These calculated values have been blurred a little, so none is exact

alpha-alumina [R-3c], complex of aluminum-site titanium and aluminum-site zinc by approximate DFT-HSE06 => transition level above valence band (+1/0) 0.26 eV
cubic gallium antimonide, complex of antimony-site tellurium and a vacancy on the antimony sublattice by approximate DFT-HSE06 (remark: the host may rearrange around Te_Sb–v_Sb(+2); Te_Sb–v_Sb(0) can rearrange into a lower defect; the host may rearrange around Te_Sb–v_Sb(0); Te_Sb–v_Sb can rearrange into a lower defect) => transition level above valence band (+2/0) 0.05 eV